Surrogate-model predictions for materials that may not exist (not calculations).

- RhAs on CdZnTe2(001): ML-r²SCAN interface energy 0.81 J/m²
- trigonal GeAs4S7 (P-3m1, no. 164): ML-r2SCAN+D4 predicted electronic band gap 0.75 eV
- glassy Sb–Te–Se (10 at.% Sb, 16 at.% Te and 74 at.% Se): ML-r2SCAN with HSE06's shift (remark: a learned potential made the glass; this method failed a lab check) predicted Tauc gap 0.99 eV
- β-Ga1.75Al0.25O3–β-Ga1.5In0.5O3 heterointerface (substrate: β-Al0.5In0.5GaO3(−201)): an ML model of a dielectric-dependent hybrid + SOC (remark: this method failed a lab check) E_v(β-Al0.25Ga1.75O3) - E_v(β-In0.5Ga1.5O3) -0.18 eV
- orthorhombic Sr3VO5 (Imma, no. 74): ML-r2SCAN+rVV10 predicted electronic band gap 0.49 eV
- F-43m GaN(110) on P21/c Pb2O3(100): ML-r2SCAN+rVV10 with HSE06 band edges E_v(GaN) - E_v(Pb2O3) 0.19 eV
- glassy Si–As–Se–S (17 at.% Si, 11 at.% As, 23 at.% Se and 49 at.% S): an ML model of a learned potential density (d) 2.52 g/cm3
- Mo(110) on a C(001) (diamond type) substrate: ML-r2SCAN+rVV10 with HSE06 band edges n-type Schottky barrier 4.25 eV